Q: What does ML-r2SCAN+rVV10 give for a (132)-oriented surface of orthorhombic Na2PdPtIn (space group Imm2)?
A: The WF is 3.27 eV.

Q: What does ML-r2SCAN+rVV10 give for a (110)-oriented surface of cubic IrMnPb (space group Fm-3m)?
A: The WF is 4.26 eV.

Task: estimate the ML-DFT-r2SCAN result for a (110)-oriented surface of tetragonal SrCu4Te3 (space group P4/mmm).
Answer: WF 4.04 eV

Q: What does ML-DFT-r2SCAN give for the (010) surface of Zr8Mn3Nb2Ni4C3 (space group Cmcm)?
A: The WF is 3.70 eV.